Surrogate-model predictions

At the ML-estimated r2SCAN+rVV10 level, Re(0001) on SiO2(100) (rutile structure) (remark: this method failed a lab check: a work of adhesion's change between two substrates) shows a work of separation of 0.48 J/m^2. According to ML-estimated r2SCAN+rVV10, tetragonal CaO2(001) deposited on trigonal BaMg2Sb2(10-11) has a work of separation of 0.61 J/m^2. According to ML-estimated r2SCAN+rVV10, the interface between Ca(001) and TaC(001) (rock salt structure) (remark: this method has passed no lab check, and failed one on pairs that react) has a work of separation of 1.52 J/m^2. At the ML-estimated r2SCAN+rVV10 level, cubic LuRh2(100) deposited on cubic BaSe(100) (remark: this method failed a lab check: work of separation) shows a work of separation of 1.22 J/m^2. According to ML-estimated r2SCAN+rVV10, tetragonal TiSb2(101) deposited on hexagonal Hf(0001) has a work of separation of 3.09 J/m^2. At the ML-estimated r2SCAN+rVV10 level, the interface between Rh(001) and TaN(10−11) (ε-TaN structure) (remark: this method has passed no lab check, and failed one on pairs that react) shows a work of separation of 4.21 J/m^2. According to ML-estimated r2SCAN+rVV10, Fd-3m HfW2(100) on I4/mmm Pa(101) has a work of separation of 4.7 J/m^2. According to ML-estimated r2SCAN+rVV10, hexagonal WC(11-20) deposited on tetragonal V3B2(100) has a work of separation of 5.16 J/m^2. According to ML-estimated r2SCAN+rVV10, hexagonal Ti(10-11) deposited on orthorhombic Pd3Te2(010) has a work of separation of 3.71 J/m^2. According to ML-estimated r2SCAN+rVV10, antiperovskite Ti3AlN(111) deposited on orthorhombic Ag2SeO4(001) (remark: this method failed a lab check: work of separation) has a work of separation of 5.29 J/m^2. At the ML-estimated r2SCAN+rVV10 level, Ga(010) on IrSi(011) (MnP structure) (remark: this method has passed no lab check, and failed one on pairs that react) shows a work of separation of 2.42 J/m^2. According to ML-estimated r2SCAN+rVV10, monoclinic Co2Al9(101) deposited on α-Ti3AlC2(0001) has a work of separation of 4.1 J/m^2. According to ML-estimated r2SCAN+rVV10, cubic FeRh(100) deposited on hexagonal Y5Ge3(10-10) has a work of separation of 3.12 J/m^2. According to ML-estimated r2SCAN+rVV10, P63/mmc BaNiO3(11-20) on Immm Li2PdO2(001) has a work of separation of 0.81 J/m^2. At the ML-estimated r2SCAN+rVV10 level, hexagonal Hf5Ge3(0001) deposited on trigonal BaMg2As2(0001) (remark: this method failed a lab check: work of separation) shows a work of separation of 2.29 J/m^2. According to ML-estimated r2SCAN+rVV10, Fm-3m VN(100) on P63/mmc LaSeF(10-10) (remark: this method failed a lab check: work of separation) has a work of separation of 0.69 J/m^2. According to ML-estimated r2SCAN+rVV10, F-43m ZnS(111)A on Fm-3m Na2S(111) has a work of separation of 0.62 J/m^2. According to ML-estimated r2SCAN+rVV10, hexagonal SrAg5(11-21) deposited on pyroxene-type BiGaO3(010) (remark: this method failed a lab check: work of separation) has a work of separation of 1.13 J/m^2. At the ML-estimated r2SCAN+rVV10 level, orthorhombic CoGe2(110) deposited on cubic BaSnO3(110) (remark: this method failed a lab check: work of separation) shows a work of separation of 1.79 J/m^2. At the ML-estimated r2SCAN+rVV10 level, P6/mmm YCu5(10-10) on Cmcm LaRh(010) shows a work of separation of 1.99 J/m^2. According to ML-estimated r2SCAN+rVV10, orthorhombic SrNbO3(100) deposited on cubic LaMg(110) has a work of separation of 2.34 J/m^2. At the ML-estimated r2SCAN+rVV10 level, fcc Pb(111) deposited on α-Ti2Se(110) shows a work of separation of 2.02 J/m^2. According to ML-estimated r2SCAN+rVV10, bcc Ta(110) deposited on orthorhombic YSi(010) has a work of separation of 2.53 J/m^2. At the ML-estimated r2SCAN+rVV10 level, Cmcm LaRh(111) on Fm-3m Co2MnSi(110) shows a work of separation of 2.71 J/m^2. According to ML-estimated r2SCAN+rVV10, the interface between Zn(0001) and C(110) (diamond structure) (remark: this method failed its lab check) has a work of separation of 2.5 J/m^2. According to ML-estimated r2SCAN+rVV10, orthorhombic NbB(001) deposited on tetragonal La2O2Te(101) (remark: this method failed a lab check: work of separation) has a work of separation of 1.37 J/m^2. At the ML-estimated r2SCAN+rVV10 level, tetragonal Ag2BaGeS4(100) deposited on monoclinic HfO2(10-1) shows a work of separation of 0.54 J/m^2. At the ML-estimated r2SCAN+rVV10 level, cubic TiRu(111) deposited on tetragonal TeO2(110) (remark: this method failed a lab check: work of separation) shows a work of separation of 4.39 J/m^2. At the ML-estimated r2SCAN+rVV10 level, antifluorite Rh2P(111) deposited on hexagonal C(0001) shows a work of separation of 0.47 J/m^2. According to ML-estimated r2SCAN+rVV10, Pm-3m ThTe(100) on Pm-3m TmTl(111) has a work of separation of 2.36 J/m^2. At the ML-estimated r2SCAN+rVV10 level, Pnnm NiSb2(110) on R-3m NaTmS2(10-14) (remark: this method failed a lab check: work of separation) shows a work of separation of 1.07 J/m^2. According to ML-estimated r2SCAN+rVV10, hexagonal PtSb(10-11) deposited on α-Ti2Se(010) has a work of separation of 2.88 J/m^2.